Surrogate-model predictions

ML-estimated HSE06 run on bromellite (BeO), Mo_Be-Ti_Be pair (remark: shallow levels aren't counted) finished: transition level above valence band (-3/-4) = 9.33 eV
ML-HSE06 run on silicon, Be on Si's site next to Pd on Si's site (remark: shallow levels aren't counted) finished: E(0/-1) − E_VBM = 0.77 eV